ML-r2SCAN predicts that Y8InSe4 (space group I4/m) has a bulk modulus B0 of 61 GPa.
ML-r2SCAN gives ZnGe13Bi17P (space group No. 6) an E_form of 0.1 eV per atom.
ML-r2SCAN predicts that Zn5As3O14 (space group No. 176) has an E_form of -1.4 eV per atom.
ML-PBEsol gives the (10-14) surface of zirconium cadmium boride Zr3Cd2B4 (space group No. 164) an electron work function of 3.9 eV.
ML-r2SCAN+rVV10 with HSE06 band edges predicts that Pmmn RuB2(110) on R3m InSe(0001), fit 2 (remark: this method failed a lab check) has a Schottky barrier height for electrons of 0.0 eV.
ML-r2SCAN with HSE06 band edges predicts that the Ge(110)/HfW2 interface (remark: this method failed a lab check) has a Schottky barrier height for electrons of 0.5 eV.
ML-r2SCAN gives V_O^0 in Sr4Co2Si3Rh3O18 (space group No. 2) (O-rich) an energy of formation of 2.5 eV.
ML-r2SCAN gives the neodymium molybdenum oxide Nd2Mo3O12 (space group No. 60) (remark: without LO-TO splitting) a maximum zone-center phonon frequency (no LO-TO splitting) of 990 cm-1.